| Crystal | Functional | Grain boundary segregation free energy [eV] |
|---|---|---|
| Ti in an hcp Co matrix (T = 850 K) | ML-DFT-r2SCAN | -0.30 |
| Re dissolved in Mo at 700 K | ML-DFT-r2SCAN | -0.29 |
| Te dissolved in Cu at 900 K | ML-DFT-r2SCAN | -0.91 |
| K in Ru at 900 K | ML-DFT-r2SCAN | -1.68 |
| Zn dissolved in Ag at 750 K | ML-DFT-r2SCAN | -0.14 |
| Se in Ag at 650 K | ML-DFT-r2SCAN | -0.32 |
| Be in Co at 500 K | ML-DFT-r2SCAN | -0.32 |
| K dissolved in Ru at 700 K | ML-DFT-r2SCAN | -1.71 |
| I dissolved in Mo at 550 K | ML-DFT-r2SCAN | -1.75 |
| H dissolved in Ni at 800 K | ML-DFT-r2SCAN | -0.27 |
| Fe in Cu at 600 K | ML-DFT-r2SCAN | -0.15 |
| Y dissolved in W at 600 K | ML-DFT-r2SCAN | -1.87 |